Ga<sub>0.5</sub>In<sub>0.5</sub>P/Ga<sub>0.9375</sub>Al<sub>0.0625</sub>As heterojunction, (001) orientation, at the in-plane lattice constant of GaAs<sub>0.3125</sub>P<sub>0.6875</sub>
functional: ML-HSE06 + SOC
remark: this method failed a lab check
CBO (Al<sub>0.0625</sub>Ga<sub>0.9375</sub>As relative to In<sub>0.5</sub>Ga<sub>0.5</sub>P): -0.01 eV

lead metastannate/CaTi<sub>0.25</sub>Zr<sub>0.75</sub>O<sub>3</sub> heterojunction, (001) orientation, at the in-plane lattice constant of SrTiO<sub>3</sub>
functional: an ML model of a dielectric-dependent hybrid + SOC
remark: this method failed a lab check
VBO (PbSnO<sub>3</sub> relative to CaZr<sub>0.75</sub>Ti<sub>0.25</sub>O<sub>3</sub>): 0.88 eV

CdCaSe<sub>2</sub> (space group P6<sub>3</sub>/mmc), calcium interstitial migration, ion charge: 2, path: the easiest
functional: ML-HSE06 on a learned potential's paths
activation barrier for hopping: 0.75 eV

CuAg<sub>2</sub>Cl<sub>4</sub> (space group C2/m)
functional: ML-r²SCAN
E<sub>form</sub>: -0.69 eV/atom

β-In0.25Ga1.75O3/β-AlIn0.25Ga0.75O3 on β-In0.25Ga1.75O3(001)
functional: an ML model of a dielectric-dependent hybrid + SOC
remark: this method failed a lab check
CBO (β-AlIn<sub>0.25</sub>Ga<sub>0.75</sub>O<sub>3</sub> relative to β-In<sub>0.25</sub>Ga<sub>1.75</sub>O<sub>3</sub>): 0.65 eV

strontium zirconate/BiY<sub>0.5</sub>Al<sub>0.5</sub>O<sub>3</sub> heterojunction, (001) orientation, at the in-plane lattice constant of SrHf<sub>0.75</sub>Ti<sub>0.25</sub>O<sub>3</sub>
functional: an ML model of a dielectric-dependent hybrid + SOC
remark: this method failed a lab check
VBO (SrZrO<sub>3</sub> relative to BiAl<sub>0.5</sub>Y<sub>0.5</sub>O<sub>3</sub>): -0.99 eV

titanium monoantimonide (space group P2<sub>1</sub>3)
functional: ML-PBEsol + SOC
intrinsic resistivity at 300 K: 28.8 μΩ·cm

non-crystalline SiO<sub>2</sub>–La<sub>2</sub>O<sub>3</sub>–ZrO<sub>2</sub> (89.2 mol% SiO<sub>2</sub>, 7.5 mol% La<sub>2</sub>O<sub>3</sub>, 3.2 mol% ZrO<sub>2</sub>)
functional: ML-r2SCAN+rVV10
remark: a learned potential made the glass
Young modulus: 65 GPa

Ga<sub>2</sub>AgAsSe<sub>2</sub> (space group Pnma)
functional: ML-r²SCAN
remark: without LO-TO splitting
maximum zone-center phonon frequency (no LO-TO splitting): 285 1/cm

InAs/In0.125Al0.875As0.375Sb0.625 on In0.25Al0.75Sb(001)
functional: ML-HSE06 + SOC
remark: this method failed a lab check
VBO (InAs relative to In<sub>0.125</sub>Al<sub>0.875</sub>As<sub>0.375</sub>Sb<sub>0.625</sub>): -0.06 eV

Fm-3m Cu(111) on Fddd RuGa2(010)
functional: ML-r2SCAN+rVV10 with HSE06 band edges
remark: this method failed a lab check
Schottky barrier height for electrons: 0.81 eV

monolayer MoSi2N4 on Zn(10-10)
functional: ML-r2SCAN+rVV10 with HSE06 band edges
remark: this method failed a lab check
Schottky barrier height for electrons: 0.55 eV

Na4OAt2 (space group Cmm2)
functional: ML-r²SCAN
low-frequency dielectric constant: 8.0

Cu alloyed with Ca (T = 700 K)
functional: ML-r²SCAN
Gibbs free energy of grain boundary segregation: -1.35 eV

Ga<sub>12</sub>CrDy<sub>4</sub> (space group Im-3m), (321)-oriented surface
functional: ML-RPBE
RPBE-calculated adsorption energy E<sub>ads</sub> for HCOO: -2.51 eV

Cmcm SnSe(010) on Fm-3m MgS(100)
functional: ML-r2SCAN+rVV10 with HSE06 band edges
VBO (SnSe relative to MgS): 1.53 eV

Pd<sub>7</sub>Se<sub>2</sub>(001) (P2<sub>1</sub>/c) grown on thorium monophosphide (100) (Fm-3m)
functional: ML-r2SCAN+rVV10
remark: this method failed a lab check
W<sub>sep</sub>: 2.78 J/m2

uranium cobalt phosphide (UCo2P2) (space group P4/nmm)
functional: ML-r²SCAN
E<sub>form</sub>: -0.88 eV/atom

ordered Mg<sub>0.125</sub>Zn<sub>0.875</sub>O (space group Cm), potassium interstitial
functional: an ML model of the study of a defect (r2SCAN, against HSE06's band edges)
remark: further charges may be stable
defect formation enthalpy at mid-gap E<sub>F</sub> under the growth conditions most favourable to the defect: 2.97 eV

Tm6CoTe2 (space group P-62m)
functional: ML-r²SCAN
mean linear CTE at room temperature: 13.4 ppm/°C

calcium orthovanadate (100) (C2/m)/silicon(110) (Fd-3m) heterointerface, fit 4
functional: ML-r2SCAN+rVV10 with HSE06 band edges
VBO (Ca<sub>3</sub>V<sub>2</sub>O<sub>8</sub> relative to Si): -3.82 eV

Ni<sub>8</sub>Co<sub>2</sub>Ge (space group C2/m)
functional: ML-r²SCAN
unscreened plasma frequency: 4.56 eV

RuAg<sub>8</sub>Cu<sub>3</sub>La<sub>12</sub> (space group Amm2), (001)-oriented surface
functional: ML-r²SCAN
surface energy σ: 0.72 J/m2

Pb4(CO3)Br6·H2O (space group P21/m)
functional: ML-r2SCAN and r2SCAN+rVV10
low-frequency dielectric constant: 30.5